Machine-learning estimates (not calculations)

Within ML-r²SCAN+rVV10, monoclinic Ba2BiTaS6 (space group C2/m) is found to have a hole mass of 0.72 m_e. P_O in trigonal K3Ag(SO4)2 (space group P-3m1) was studied in ML-r²SCAN with HSE06 band edges (remark: further charges may be stable), where its transition level above valence band (0/-1) equals 3.05 eV. trigonal Mg13Rh15Zn5 (space group P3m1) was studied in ML-r2SCAN, where its energy of formation equals -0.43 eV per atom. Within ML-r2SCAN, triclinic PbBi6O4(PO4)4 (space group P-1) is found to have an energy of formation of -1.97 eV per atom. orthorhombic Al2TeSe2 (space group Cmc2_1) was studied in ML-r2SCAN, where its electronic permittivity equals 5.97. Within ML-r2SCAN, neutral V_S in monoclinic CuSO4 (space group C2) (S-rich chemical potentials) is found to have a defect formation energy of 8.19 eV. Within ML-r2SCAN, triclinic RbAg3F6 (space group P1) is found to have a hole mass of 3.8 m_e. Within ML-r2SCAN, a (110) slab of tetragonal Tl2CdSnSe4 (space group I-42m) is found to have an ionization potential of 4.72 eV.